As2SrZn2 (10-11) (space group P-3m1)
functional: an ML model of the study of adsorption in HSE06 (starting from r2SCAN's structures)
E_ads(O) from HSE06: 1.08 eV

BiCl6Mn (1 1 3) (space group C2)
functional: an ML model of the study of adsorption in HSE06 (starting from r2SCAN's structures)
E_ads(H) from HSE06: -0.43 eV

Hf3S2Sb2 (1 1 0) (space group C2/m)
functional: ML-BEEF-vdW, on RPBE's structures
energy of adsorption Ead of hydrogen at the BEEF-vdW level: -0.29 eV

NbAu2 (space group Immm), (001) surface
functional: ML-BEEF-vdW, on RPBE's structures
E_ads of CO (BEEF-vdW): -1.00 eV

AlInP2 (0 1 0) (space group Pmn2_1)
functional: an ML model of the study of adsorption in HSE06 (starting from r2SCAN's structures)
E_ads(O) from HSE06: 1.17 eV

UN2 (space group Fm-3m), (111) surface
functional: an ML model of the study of adsorption in HSE06 (starting from r2SCAN+rVV10's structures)
E_ads(H) from HSE06: -1.27 eV

PtO2 (space group P63mc), (10-10) surface
functional: ML-RPBE
DFT (RPBE) adsorption energy for H*: -1.24 eV

Li7TaO6 (space group R3), (0001) surface
functional: ML-RPBE
DFT (RPBE) adsorption energy for C*: 4.80 eV

Bi4Mg6SSc2Te3 (0001) (space group R-3m)
functional: ML-RPBE
DFT (RPBE) adsorption energy for H*: 0.19 eV

BiSbSnSrTh2 (10-10) (space group P3m1)
functional: an ML model of the study of adsorption in HSE06 (starting from r2SCAN+rVV10's structures)
E_ads(S) from HSE06: -2.46 eV

Al2O3 (space group C2/m), (100) surface
functional: ML-RPBE
DFT (RPBE) adsorption energy for H*: 2.30 eV

Np4Sb3Ti (space group R-3m), (01-18) surface
functional: ML-RPBE
RPBE adsorption energy of OOH: 2.11 eV

AgAsCoGe (0001) (space group R-3m)
functional: an ML model of the study of adsorption in HSE06+D4 (starting from r2SCAN+rVV10's structures)
E_ads of COOH (HSE06+D4): -0.34 eV

As3CuGe2 (0 1 0) (space group Cc)
functional: ML-RPBE
RPBE adsorption energy of OOH: 3.23 eV

MgPt2Zn2 (2 1 1) (space group P4/mbm)
functional: ML-RPBE
DFT (RPBE) adsorption energy for H*: -0.26 eV

CuTi2W (1 0 1) (space group P4/mmm)
functional: ML-DFT (r2SCAN)
N adsorption energy (r2SCAN): -2.89 eV